Estimates from a network trained on simulations for possibly hypothetical materials.

- Cs11Cr3Se2S9F21 (R3m): ML-HSE06 predicted band gap 2.66 eV